Mo₄Nb₄O₂₇Po₂Tl₂ in P1̄, V_Mo[0] center, Mo-rich by ML-DFT (r2SCAN) → formation enthalpy 10.90 eV
Al₂BeSe₄ in Fd3̄m, V_Se[0] center, Se-rich by ML-r2SCAN+rVV10 → formation enthalpy 3.66 eV
Sc2GeO5 in Pnma, neutral Sc vacancy, Sc-rich by ML-DFT (r2SCAN) → formation enthalpy 13.94 eV
Ga₂₇NSb₂₆ in P1, V_Ga[0] center, Ga-rich by ML-DFT (r2SCAN) → formation enthalpy 1.49 eV
Al₃In₂Ni in P3̄m1, V_In[0] center, In-rich by ML-DFT (r2SCAN) → formation enthalpy 0.27 eV
AlNTi in P6₃/mmc, V_N[0] center, N-rich by ML-DFT (r2SCAN) → formation enthalpy 3.34 eV
La2Lu14Mn9Co29 in P3m1, neutral Lu vacancy, Lu-rich by ML-DFT (r2SCAN) → formation enthalpy 2.67 eV
In₂S₂Se₂Zn in F4̄3m, V_S[0] center, S-rich by ML-r2SCAN+rVV10 → formation enthalpy 2.92 eV
YbNiCu4 in P3m1, neutral Ni vacancy, Ni-rich by ML-DFT (r2SCAN) → formation enthalpy 0.76 eV
SSe₆TeTi₄ in Cmcm, V_Te[0] center, Te-rich by ML-DFT (r2SCAN) → formation enthalpy 1.38 eV
NaScTi2O6 in Pmn21, neutral O vacancy, O-rich by ML-DFT (r2SCAN) → formation enthalpy 5.54 eV
Pd₄SrTi₈ in I4/mmm, V_Pd[0] center, Pd-rich by ML-DFT (r2SCAN) → formation enthalpy 2.84 eV